Predictions of a model fitted to DFT for possibly hypothetical materials (not calculations).

Q: What does ML-r²SCAN give for HfC deposited on Si (111), with In segregated at the interface?
A: The interface energy is 1.1 J/m².

Task: estimate the ML-HSE result for amorphous Al63Si34La3 oxynitride with 40% N (remark: a learned potential made the glass).
Answer: predicted gap with tail states 4.1 eV

Q: What does ML-r2SCAN+U+rVV10 give for FeAlK<sub>2</sub>Cl<sub>8</sub> [I-4]?
A: The hole mass is 11 m_e.

Task: estimate the ML-r²SCAN result for ZnCa<sub>11</sub>Sr<sub>4</sub>O<sub>16</sub> [Cc].
Answer: predicted band gap 4.0 eV